Estimates from a network trained on simulations for known or invented materials (not simulated directly).

ML-r2SCAN+rVV10 run on amorphous As26Mg14In23Te37 (remark: a learned potential made the glass) finished: Young's modulus = 33.4 GPa
ML-r2SCAN+rVV10 run on amorphous Ge16Te44Se40 (remark: a learned potential made the glass) finished: Young's modulus = 16.5 GPa
ML-r2SCAN+rVV10 run on amorphous 88TeO2-12HfO2 (mol%) (remark: a learned potential made the glass) finished: Young's modulus = 50.1 GPa
ML-DFT (r2SCAN) run on amorphous Nb54P28Zr18 (remark: a learned potential made the glass; the modulus is about 15% above a fully relaxed glass's) finished: Young's modulus = 158 GPa
ML-r2SCAN+rVV10 run on amorphous Al64N36 at 2.742 g/cm³ (remark: a learned potential made the glass) finished: Young's modulus = 233 GPa
ML-r2SCAN+rVV10 run on amorphous B0.65Zr0.18Si0.17O0.982N0.462 (remark: a learned potential made the glass) finished: Young's modulus = 79 GPa
ML-r2SCAN+rVV10 run on amorphous As28Ge11Se61 (remark: a learned potential made the glass) finished: Young's modulus = 14.7 GPa
ML-r2SCAN+rVV10 run on amorphous In96Ga4 oxide (remark: a learned potential made the glass) finished: Young's modulus = 110 GPa
ML-r2SCAN+rVV10 run on amorphous 52.7B2O3-39.7MgO-7.6TiO2 (mol%) (remark: a learned potential made the glass) finished: Young's modulus = 63 GPa
ML-r2SCAN+rVV10 run on amorphous Ge31Se40S29 (remark: a learned potential made the glass) finished: Young's modulus = 14.4 GPa
ML-r2SCAN+rVV10 run on amorphous 79.5TeO2-20.5La2O3 (mol%) (remark: a learned potential made the glass) finished: Young's modulus = 44.9 GPa
ML-r2SCAN+rVV10 run on amorphous 64SiO2-36TiO2 (mol%) (remark: a learned potential made the glass) finished: Young's modulus = 65 GPa
ML-r2SCAN+rVV10 run on amorphous Zr56Al20Sr18La6 oxynitride with 38% N (remark: a learned potential made the glass) finished: Young's modulus = 112 GPa
ML-r2SCAN+rVV10 run on amorphous 84.8ZnO-8.7Ga2O3-6.5GeO2 (mol%) (remark: a learned potential made the glass) finished: Young's modulus = 89 GPa
ML-r2SCAN+rVV10 run on amorphous Sr90Ti10 oxide (remark: a learned potential made the glass) finished: Young's modulus = 53 GPa
ML-r2SCAN+rVV10 run on amorphous Lu48Ti40Zr12 oxide (remark: a learned potential made the glass) finished: Young's modulus = 123 GPa